{"compound": "a-Si0.6Al0.4O1.035N0.51", "method": "ML-r²SCAN", "remark": "a learned potential made the glass", "predicted band gap including tail states [eV]": 3.6}
{"compound": "a-Bi26Ga7Se67 (at.%)", "method": "ML-r2SCAN+D3", "remark": "a learned potential made the glass", "predicted Eg excluding tail states [eV]": 1.3}
{"compound": "a-Ga28Si17Se55 (at.%)", "method": "ML-r2SCAN+D3", "remark": "a learned potential made the glass", "predicted Eg excluding tail states [eV]": 2.0}
{"compound": "a-Si0.57Al0.27Y0.12Ti0.04O1.572N0.155", "method": "ML-HSE06", "remark": "a learned potential made the glass", "predicted band gap including tail states [eV]": 4.3}
{"compound": "amorphous Sb80Ta20 oxide", "method": "ML-HSE06", "remark": "a learned potential made the glass", "predicted band gap including tail states [eV]": 3.7}
{"compound": "amorphous Si71Mg29 oxynitride with 7% N", "method": "ML-r²SCAN", "remark": "a learned potential made the glass", "predicted band gap including tail states [eV]": 3.9}
{"compound": "a-Ge0.52Ta0.48O1.215N0.683", "method": "ML-r²SCAN", "remark": "a learned potential made the glass", "predicted band gap including tail states [eV]": 2.5}
{"compound": "a-Al0.52Si0.39Ta0.09O1.087N0.466", "method": "ML-r²SCAN", "remark": "a learned potential made the glass", "predicted band gap including tail states [eV]": 3.0}